NaGdGe28Se6S24 (P-1), neutral S vacancy, S-rich; ML-r²SCAN; defect formation enthalpy ΔH_f 2.21 eV
Zn2CoSc8 (R3, #146); ML-r²SCAN; enthalpy of formation -0.15 eV atom⁻¹
MgRh/aluminum nitride (10-10) interface; ML-r2SCAN with HSE06 band edges (remark: this method failed a lab check); n-type SBH 2.99 eV
ScAgS2 (I-42d, #122), Ag-on-Sc antisite defect; ML-DD-RSH-CAM (remark: further charges may be stable); (0/+) defect level above the top of the valence band 0.41 eV